Estimated by a model fitted to DFT

| Crystal | Functional | Remark | Work of separation [J/m²] |
|---|---|---|---|
| hexagonal LaCu2(10-10)/orthorhombic V2B3(111) | ML-estimated r²SCAN+rVV10 | - | 3.05 |
| P63/mmc Be(10-10) on P42/nmc HfO2(101) | ML-estimated r²SCAN+rVV10 | this method failed a lab check: work of separation | 1.24 |
| orthorhombic KNbO3(010)/orthorhombic Sb2S3(100) | ML-estimated r²SCAN+rVV10 | - | 0.47 |
| cubic MgAu(111)/hexagonal Ni3N(0001) | ML-estimated r²SCAN+rVV10 | - | 3 |
| tetragonal Ni3P(101)/α-Pa(110) | ML-estimated r²SCAN+rVV10 | - | 4.22 |
| Pbcn W2C(010) on Pm-3m TmAu(110) | ML-estimated r²SCAN+rVV10 | - | 3.8 |
| P63/mmc CuS(0001) on Pbam Y4C5(010) | ML-estimated r²SCAN+rVV10 | - | 3.96 |
| CrB-type NiB(010)/orthorhombic Ag3Sn(001) | ML-estimated r²SCAN+rVV10 | - | 2.12 |
| hexagonal Hf(10-11)/β-WP2(010) | ML-estimated r²SCAN+rVV10 | - | 3.85 |
| Fd-3m LaMg2(100) on I4/mmm VNi3(001) | ML-estimated r²SCAN+rVV10 | - | 2.95 |
| F-43m CdTe(110) on Fm-3m K2PdCl6(100) | ML-estimated r²SCAN+rVV10 | - | 0.3 |
| cubic CoSi(100)/tetragonal CoPt(001) | ML-estimated r²SCAN+rVV10 | - | 3.85 |
| cubic TiW(110) [bcc (110)]/PbFCl-type BaHCl(001) | ML-estimated r²SCAN+rVV10 | this method failed a lab check: work of separation | 0.69 |
| bcc Ta(110)/hexagonal Al5C3N(0001) | ML-estimated r²SCAN+rVV10 | this method failed a lab check: work of separation | 2.18 |
| fcc Al(111)/α-V2C(010) | ML-estimated r²SCAN+rVV10 | - | 3.51 |
| Pbcn Rh2S3(010) on R-3m KDyS2(10-14) | ML-estimated r²SCAN+rVV10 | - | 0.67 |
| tetragonal Cu2CdSiTe4(001)/tetragonal AgAlSe2(101) | ML-estimated r²SCAN+rVV10 | - | 0.45 |
| orthorhombic Cu2GeTe3(101)/hexagonal Mo2GaC(0001) | ML-estimated r²SCAN+rVV10 | - | 2.92 |
| orthorhombic SrSn(010)/fcc Ni(110) | ML-estimated r²SCAN+rVV10 | - | 1.99 |
| cubic TiCoSb(100)/tetragonal Ba2CaWO6(110) | ML-estimated r²SCAN+rVV10 | - | 1.67 |
| Fd-3m ZrMo2(110) on P42/mnm MoO2(101) | ML-estimated r²SCAN+rVV10 | - | 3.98 |
| hexagonal Sm(0001)/trigonal PtSe2(0001) | ML-estimated r²SCAN+rVV10 | - | 2.45 |
| Ti(0001)/TiSi2(001) (C54 type) stack | ML-estimated r²SCAN+rVV10 | this method has passed no lab check, and failed one on pairs that react | 4.15 |
| I-42d SiO2(110) on R-3m RbLuO2(10-14) | ML-estimated r²SCAN+rVV10 | - | 1.99 |
| P-4m2 AlGaAs2(112) [zincblende (110)] on Pnma YScO3(001) | ML-estimated r²SCAN+rVV10 | - | 1.77 |
| Pd(001)/rock salt-structured HfC(110) stack | ML-estimated r²SCAN+rVV10 | this method has passed no lab check, and failed one on pairs that react | 4.46 |
| cubic MgPd(100)/cubic ZrO2(111) | ML-estimated r²SCAN+rVV10 | this method failed a lab check: work of separation | 1.39 |
| Fm-3m ZrC(100) on P63/mmc Be(10-10) | ML-estimated r²SCAN+rVV10 | - | 2.45 |
| CuZn(110)/V-terminated A15-structured V3Si(001) stack | ML-estimated r²SCAN+rVV10 | this method has passed no lab check, and failed one on pairs that react | 3.28 |
| orthorhombic LiC(101)/tetragonal Si3Ge(110) [diamond structure (100)] | ML-estimated r²SCAN+rVV10 | - | 0.48 |
| hexagonal HfB2(11-20)/hexagonal Sr(0001) | ML-estimated r²SCAN+rVV10 | - | 2.18 |
| fcc Cu(100)/pyrochlore Bi2Ir2O7(111) | ML-estimated r²SCAN+rVV10 | - | 2 |